Machine-learning estimates, not calculations

- anti-Ruddlesden–Popper Ca4Bi2O(001) on a cubic Rb2S(111) substrate: estimated r²SCAN+rVV10 W_sep 0.42 J m⁻²
- P63mc CdS(10-10) on Fm-3m K2O(110): estimated r²SCAN+rVV10 W_sep 0.82 J m⁻²
- Pm-3m PrMg(110) on Fm-3m KI(110): estimated r²SCAN+rVV10 (remark: this method failed a lab check: work of separation) W_sep 0.39 J m⁻²
- hexagonal NiAs(10-11) on a tetragonal CuGaS2(101) substrate: estimated r²SCAN+rVV10 (remark: this method failed a lab check: work of separation) W_sep 1.26 J m⁻²
- cubic TaN(100) on a cubic PbTe(110) substrate: estimated r²SCAN+rVV10 (remark: this method failed a lab check: work of separation) W_sep 1.09 J m⁻²
- orthorhombic LaAsTe(101) on an orthorhombic SiSe2(010) substrate: estimated r²SCAN+rVV10 W_sep 0.27 J m⁻²
- orthorhombic GeAsSe(001) on a scheelite-type CaZnF4(001) substrate: estimated r²SCAN+rVV10 W_sep 0.38 J m⁻²
- hexagonal ScB2(10-11) on a rhombohedral AlF3(01-12) substrate: estimated r²SCAN+rVV10 (remark: this method failed a lab check: work of separation) W_sep 0.7 J m⁻²
- α-Ta(100) on an orthorhombic PtSi(101) substrate: estimated r²SCAN+rVV10 W_sep 4.18 J m⁻²
- Pt(001)–Nb-ended Nb2AlC(0001) interface: estimated r²SCAN+rVV10 (remark: this method has passed no lab check, and failed one on pairs that react) W_sep 6.68 J m⁻²
- cubic CoAl2O4(110) on a trigonal Si3N4(10-10) substrate: estimated r²SCAN+rVV10 W_sep 3.4 J m⁻²
- cementite-type Cr3C(001) on an orthorhombic Ba2ZnAs2(110) substrate: estimated r²SCAN+rVV10 (remark: this method failed a lab check: work of separation) W_sep 1.57 J m⁻²
- V(110)–IrO2(101) interface: estimated r²SCAN+rVV10 (remark: this method has passed no lab check, and failed one on pairs that react) W_sep 6.3 J m⁻²
- hexagonal Ti2InN(0001) on a cubic PdCu3(100) substrate: estimated r²SCAN+rVV10 W_sep 4.76 J m⁻²
- Cu(001) on GaN(10−10) (wurtzite structure): estimated r²SCAN+rVV10 (remark: this method failed its lab check) W_sep 2.05 J m⁻²
- tetragonal CuAu(110) on a monoclinic Co2Al9(001) substrate: estimated r²SCAN+rVV10 W_sep 3.21 J m⁻²